ML estimates (not first-principles results):

We ran an ML model of a dielectric-dependent hybrid + SOC on Sr0.5Ca0.5Hf0.5Sn0.5O3/BaTi0.25Ge0.75O3 on LaGa0.25Sc0.75O3(001) (remark: this method failed a lab check) and found that its CBM of BaTi₀.₂₅Ge₀.₇₅O₃ relative to Sr₀.₅Ca₀.₅Hf₀.₅Sn₀.₅O₃ is -2.88 eV. When the junction between β-Al₁.₅In₀.₂₅Ga₀.₂₅O₃ and β-Al₀.₇₅Ga₁.₂₅O₃, (010) orientation, at the in-plane lattice constant of β-Al₁.₂₅Ga₀.₇₅O₃ is calculated with an ML model of a dielectric-dependent hybrid + SOC (remark: this method failed a lab check), the CBM of β-Al₀.₇₅Ga₁.₂₅O₃ relative to β-Al₁.₅In₀.₂₅Ga₀.₂₅O₃ is -0.13 eV. We ran an ML model of a dielectric-dependent hybrid + SOC on the junction between Ba₀.₅Pb₀.₅HfO₃ and Sr₀.₅Pb₀.₅Hf₀.₇₅Sn₀.₂₅O₃, (001) orientation, at the in-plane lattice constant of BiYO₃ (remark: this method failed a lab check) and found that its CBM of Sr₀.₅Pb₀.₅Hf₀.₇₅Sn₀.₂₅O₃ relative to Ba₀.₅Pb₀.₅HfO₃ is 0.16 eV. When the junction between Ba₀.₅Pb₀.₅SnO₃ and strontium hafnate, (001) orientation, at the in-plane lattice constant of SrHf₀.₅Sn₀.₅O₃ is calculated with an ML model of a dielectric-dependent hybrid + SOC (remark: this method failed a lab check), the CBM of SrHfO₃ relative to Ba₀.₅Pb₀.₅SnO₃ is 2.90 eV. We ran an ML model of a dielectric-dependent hybrid + SOC on YScO3/NaSbO3 on SrZr0.5Ti0.5O3(001) (remark: this method failed a lab check) and found that its CBM of NaSbO₃ relative to YScO₃ is -4.04 eV. When the junction between potassium niobate and SrHf₀.₅Sn₀.₅O₃, (001) orientation, at the in-plane lattice constant of SrHf₀.₇₅Ti₀.₂₅O₃ is calculated with an ML model of a dielectric-dependent hybrid + SOC (remark: this method failed a lab check), the CBM of SrHf₀.₅Sn₀.₅O₃ relative to KNbO₃ is 3.28 eV. We ran an ML model of a dielectric-dependent hybrid + SOC on BaTiO3/LaGaO3 on GdScO3(001) (remark: this method failed a lab check) and found that its CBM of LaGaO₃ relative to BaTiO₃ is 2.09 eV. We ran an ML model of a dielectric-dependent hybrid + SOC on the junction between NaTa₀.₂₅Sb₀.₇₅O₃ and KTa₀.₇₅Nb₀.₂₅O₃, (001) orientation, at the in-plane lattice constant of AgNbO₃ (remark: this method failed a lab check) and found that its CBM of KTa₀.₇₅Nb₀.₂₅O₃ relative to NaTa₀.₂₅Sb₀.₇₅O₃ is -0.22 eV.